# ML estimates for known or invented materials

Q: What does ML-r2SCAN give for the (102) surface of BiMgO5Ta (space group P21, no. 4)?
A: The ionisation energy is 6.55 eV.

Task: estimate the ML-r2SCAN+U+rVV10 result for the (101) surface of manganese orthovanadate (space group P-42m, no. 111).
Answer: ionisation energy 6.04 eV

Q: What does ML-r2SCAN give for the (010) surface of AlCCaN3 (space group Cc, no. 9)?
A: The ionisation energy is 4.66 eV.

Task: estimate the ML-r2SCAN+rVV10 result for the (11-1) surface of F14OSiTeTi2 (space group P1, no. 1).
Answer: ionisation energy 9.73 eV

Task: estimate the ML-r2SCAN+rVV10 result for the (010) surface of Bi6S2Se9Sn2 (space group P-1, no. 2).
Answer: ionisation energy 5.08 eV

Task: estimate the ML-r2SCAN result for the (01-11) surface of BaZn2P2 (space group P-3m1).
Answer: ionisation energy 3.47 eV

Task: estimate the ML-r2SCAN result for the (001) surface of H2ILiSe (space group Pmma, no. 51).
Answer: ionisation energy 6.24 eV

Task: estimate the ML-r2SCAN+rVV10 result for the (010) surface of O8PtTi3 (space group P-1, no. 2).
Answer: ionisation energy 7.15 eV

Task: estimate the ML-r2SCAN+rVV10 result for the (112) surface of O4SnZr (space group I-4m2, no. 119).
Answer: ionisation energy 7.12 eV

Q: What does ML-r2SCAN give for the (110) surface of LiHO3 (space group C2/m)?
A: The ionisation energy is 6.30 eV.

Q: What does ML-r2SCAN give for the (001) surface of Han blue (space group P4/ncc, no. 130)?
A: The ionisation energy is 3.73 eV.

Task: estimate the ML-r2SCAN result for the (010) surface of AlBNiO4 (space group Pnma, no. 62).
Answer: ionisation energy 5.54 eV

Task: estimate the ML-r2SCAN result for the (210) surface of La2O9Ti3 (space group P-1, no. 2).
Answer: ionisation energy 6.57 eV

Task: estimate the ML-r2SCAN+rVV10 result for the (10-10) surface of HfO9Si3Tl2 (space group P63/m, no. 176).
Answer: ionisation energy 6.41 eV

Q: What does ML-r2SCAN+rVV10 give for the (001) surface of ordered BiLuS0.5Se2.5 (space group P-1, no. 2)?
A: The ionisation energy is 5.96 eV.

Q: What does ML-r2SCAN+U give for the (121) surface of lutetium borate (space group Pnma, no. 62)?
A: The ionisation energy is 6.51 eV.

Task: estimate the ML-r2SCAN+rVV10 result for the (110) surface of PdSi64 (space group P-43m).
Answer: ionisation energy 5.11 eV

Task: estimate the ML-r2SCAN result for the (01-12) surface of molybdenum(VI) oxide (space group R3c, no. 161).
Answer: ionisation energy 8.46 eV

Task: estimate the ML-r2SCAN+U result for the (11-20) surface of Be3GeMg4O9 (space group R3m, no. 160).
Answer: ionisation energy 5.70 eV

Task: estimate the ML-r2SCAN result for the (001) surface of N5O7Sc8Ta (space group P-1, no. 2).
Answer: ionisation energy 5.27 eV

Q: What does ML-r2SCAN give for the (110) surface of Mn3O22Sb6Si2 (space group P42/mnm, no. 136)?
A: The ionisation energy is 5.77 eV.

Task: estimate the ML-r2SCAN result for the (221) surface of scandium pyrogermanate (space group C2/c, no. 15).
Answer: ionisation energy 7.47 eV

Task: estimate the ML-r2SCAN result for the (100) surface of Sr3Sc2O5Cl2 (space group I4/mmm).
Answer: ionisation energy 4.77 eV

Q: What does ML-r2SCAN give for the (010) surface of BaTm2O4 (space group Cmcm) (remark: 4f levels left out)?
A: The ionisation energy is 4.29 eV.